Machine-learning estimates for known or invented materials.

## BiInV2O8 in P-3m1
ML-r2SCAN+U results
universal anisotropy index (5G_V/G_R + K_V/K_R − 6): 1.10

## SrMg2Bi2(001) in C2/c, from the bulk band edges
ML-HSE results
conduction band minimum below the vacuum level: 2.82 eV

## Zn3Zr3CoIn2 in P-62m
ML-GGA-PBEsol results
electronic DOS g(E_F): 0.62 per eV per atom

## UFe4Sc8 in I4/mmm
ML-r²SCAN results
spin polarization of the current: 14 %